{"compound": "Cs2NaTl3Mo3S12", "space_group": "P2_1/c", "method": "ML-r2SCAN+rVV10", "hole DOS mass mdh [mₑ]": 3.69}
{"compound": "Cs7Rb6In2H19", "space_group": "P-3m1", "method": "ML-r2SCAN + spin-orbit coupling", "energy separation of the spin-split conduction bands [meV]": 0.0}
{"compound": "La3Ag4Sn4", "space_group": "R32", "method": "ML-r2SCAN", "single-crystal elastic constant C33 [GPa]": 119}
{"compound": "Sr15Sc4Mn2Co6Sn5", "space_group": "I4/mmm", "method": "ML-r2SCAN", "magnetization M [μB per atom]": 0.002}
{"compound": "Ga13Sb8P5", "space_group": "I-4", "method": "ML-r2SCAN shifted to the HSE06 gap", "ordinary-ray index of refraction at a wavelength of 589 nm": 4.38}
{"compound": "Sc2ZrS5", "space_group": "Pnma", "method": "ML-r2SCAN", "polaron-renormalized electron effective mass [mₑ]": 1.30}
{"compound": "Mg4In15As", "space_group": "P4/mmm", "method": "ML-r2SCAN", "imaginary dielectric function ε2 (interband only) at 1.5 eV": 36.9}
{"compound": "ZrNiIn2", "space_group": "Cmcm", "method": "ML-r2SCAN", "absolute spin polarisation at the Fermi level [%]": 2.5}
{"compound": "Er2(XeF2)5(AsF6)6", "space_group": "C2/m", "method": "ML-r2SCAN+rVV10 shifted to the HSE06 gap", "direct-transition absorption coefficient α(589 nm) [per μm]": 0.0}
{"compound": "VTe3W2Se3", "space_group": "P3m1", "method": "ML-HSE06", "estimated band gap with SOC [eV]": 0.20}
{"compound": "MgPdIn2", "space_group": "Cmcm", "method": "ML-r2SCAN", "K/G": 3.27}
{"compound": "CaFe8Ni3O16", "space_group": "C2/c", "system": "evaluated at temperature T = 300 K", "method": "ML-r2SCAN+U", "median lifetime of heat-carrying phonons [ps]": 18.4}
{"compound": "VIrSn", "space_group": "F-43m", "method": "ML-r2SCAN shifted to the HSE06 gap", "direct absorption edge (α = 1 μm⁻¹) [eV]": 1.56}
{"compound": "La2SiO4Te", "space_group": "Pbcm", "method": "ML-r2SCAN", "hole effective mass along [001] [mₑ]": 2.41}
{"compound": "Ge3MoN4", "space_group": "P-3m1", "method": "ML-r2SCAN", "average volume per atom [Å³ per atom]": 12.8}
{"compound": "TiRu3", "space_group": "I4/mmm", "method": "ML-r2SCAN", "VLT (10 nm film) [%]": 8.8}